Learned estimates of DFT results for materials that may not exist (not simulated directly).

Crystal  Symmetry  Case  Method  Remark  Result
Hf4O3Te  C2/m  -  ML-r²SCAN  -  bulk modulus 154 GPa
antiperovskite Ca3NSb  -  -  ML-r²SCAN  -  electronic permittivity 8.6
In0.3125Al0.6875P/AlAs on Ge0.90625Sn0.09375(110)  -  -  ML-HSE06 + SOC  this method failed a lab check  hole barrier from the first layer into the second -0.23 eV
CaY2GaO  P4/mmm  neutral Ca vacancy, Ca-rich  ML-r²SCAN  -  formation energy 1.01 eV
LiGa11NiAuF39  C2/m  -  ML-r²SCAN  -  estimated band gap 1.27 eV
Ag2CuNbTe4  No. 111  -  ML-r2SCAN+rVV10  -  hole mass 0.53 m_e
Mg2N4NaTc  No. 1  -  ML-r²SCAN  -  formation energy -0.60 eV/atom
Y5Ge3 contact to BAs (001)  -  -  ML-r2SCAN with HSE06 band edges  this method failed a lab check  electron barrier 1.05 eV
HfPm2Te5  No. 62  (101) facet  ML-r2SCAN+rVV10  -  surface energy 0.65 J/m2
Bi3Nb on a-ZrO2  -  -  ML-r²SCAN  a learned potential made the glass  unrelaxed work of separation 0.24 J/m²
CdCu2GeSe3Te  No. 8  -  ML-r2SCAN+rVV10  -  mean lattice thermal conductivity with one isotope of each element at 300 K by the Boltzmann equation in r2SCAN 3.7 W/(m K)
2L-HfZrS6  -  -  ML-r2SCAN+rVV10  this method failed a lab check  work of separation 0.325 J/m²
a-Te0.58Mg0.19Ge0.15Al0.08O1.77  -  -  ML-r²SCAN  a learned potential made the glass  static dielectric constant 14.4
Ag6Ca9Ga3Pm10  No. 221  -  ML-r²SCAN  -  bulk modulus 39.2 GPa
a-Ge0.08Sb0.13S0.79  -  -  an ML model of a learned potential  -  density 2.79 g/cm³
Zr (0001) contact to BaTe3 (100)  -  -  ML-r2SCAN+rVV10 with HSE06 band edges  this method failed a lab check  electron barrier 0.92 eV